Output of a DFT surrogate:

Q: What does ML-r²SCAN+rVV10 give for MoP (101̄0)/AgInSe₂ (110) (remark: this method failed a lab check)?
A: The work of separation is 0.77 J/m².

Task: estimate the ML-r²SCAN with HSE06 band edges result for vanadium at the Lu position in lutetium tantalate (LuTaO₄) (space group C2/c, monoclinic) (in the growth limit that most favours this defect) (remark: further charges may be stable).
Answer: formation energy with Fermi level in mid gap 1.06 eV

Q: What does ML-r²SCAN+rVV10 with HSE06 band edges give for ZnSe (110) on a Ca₃WO₆ (010) substrate?
A: The valence offset (film less substrate) is 2.35 eV.

Q: What does ML-r2SCAN meta-GGA give for the (100) surface plane of diniobium carbide (Nb₂C) (space group Fd3̄m, cubic)?
A: The work function is 3.84 eV.

Task: estimate the ML-DD-RSH-CAM result for C on Si's site in KNa2YSi6O15 (space group Imma) (remark: further charges may be stable).
Answer: transition level above valence band (0/-1) 7.80 eV

Q: What does ML-r2SCAN meta-GGA give for tungsten pentoxide (W₂O₅) (space group C2/c, monoclinic)?
A: The predicted band gap is 0.00 eV.

Q: What does ML-r²SCAN+rVV10 give for ML WS₂ supported on graphite?
A: The unrelaxed work of separation is 0.34 J/m².

Task: estimate the ML-r²SCAN+rVV10 with HSE06 band edges result for NbC (100)/InBr (010) (remark: this method failed a lab check).
Answer: electron barrier 0.35 eV

Task: estimate the ML-r²SCAN+rVV10 result for ordered Na₀.₅Li₀.₅CdAlF₆ (space group P312, trigonal).
Answer: mean electron mass 0.61 m_e

Q: What does ML-r²SCAN+rVV10 give for amorphous Ti60Al29Zr11 oxide (remark: a learned potential made the glass)?
A: The formation energy is -3.32 eV/atom.

Q: What does ML-r2SCAN meta-GGA give for amorphous SiO2/HfO2 with an oxide layer of 50% Ba and 50% Ho (remark: a learned potential made the glass; this method failed a lab check; the HfO2 is largely crystalline)?
A: The threshold shift is -0.921 V.

Task: estimate the ML-r²SCAN+rVV10 with HSE06 band edges result for BaGeF₆ (112̄0) on a CdCN₂ (011̄2) substrate.
Answer: valence offset (film less substrate) -4.79 eV